compound & space group & theory & remark & predicted least direct gap [eV] \\
\hline
AsTeI2 & P-1 & ML-r2SCAN+rVV10 & - & 1.37 \\
Sr2In2O5 & Pmma & ML-DFT (r2SCAN) & - & 1.58 \\
KMgCrF6 & P-31c & ML-hybrid DFT (HSE06) & - & 6.09 \\
O2H8AuBrN4S2 & C2/c & ML-r2SCAN+rVV10 & - & 3.05 \\
K3Sr2BiO6 & C2/m & ML-hybrid DFT (HSE06) & - & 3.18 \\
BaYNpO6 & P-31c & ML-hybrid DFT (HSE06) & - & 3.20 \\
ordered In0.5Ga1.5Se3 & R3m & ML-HSE06+D3 & - & 1.29 \\
La(BF4)3 & P63/m & ML-hybrid DFT (HSE06) & - & 9.00 \\
MnMoO4 & P3_121 & ML-r2SCAN+U & - & 3.09 \\
ZnDy2Se4 & Fd-3m & ML-hybrid DFT (HSE06) & 4f levels left out & 1.03 \\
La2SbH3 & C2/m & ML-hybrid DFT (HSE06) & - & 1.22 \\
Th2CdH4Pb2NCl15 & P-3 & ML-hybrid DFT (HSE06) & - & 4.95 \\
Mg3As6I2Cl4 & P-3m1 & ML-DFT (r2SCAN) & - & 1.23 \\
C28H30N4O2Te2 & P-1 & ML-r2SCAN+rVV10 & - & 1.28 \\
Sn2OS & Pmc21 & ML-hybrid DFT (HSE06) & - & 1.97 \\
Ba5Mg5As4P6O35 & C2/m & ML-DFT (r2SCAN) & - & 4.67 \\
HfSnO4 & I-4m2 & ML-GW (G0W0@r2SCAN) & - & 5.87 \\
Ni(OH)Cl & P4_12_12 & ML-r2SCAN+rVV10 & - & 2.63 \\
ThS2 & P6_3mc & ML-hybrid DFT (HSE06) & - & 3.11 \\
TiTaV2O9I & P4/n & ML-r2SCAN+rVV10 & - & 1.13 \\
Cd4Te3As16S18 & R3 & ML-hybrid DFT (HSE06) & - & 2.14 \\
Y2Mo4O15 & P-1 & ML-hybrid DFT (HSE06) & - & 4.51 \\
Cs2KErCl6 & Fm-3m & ML-r2SCAN+rVV10 & 4f levels left out & 5.92 \\
ZnMn2InO6 & R3 & ML-r2SCAN+U & - & 0.87 \\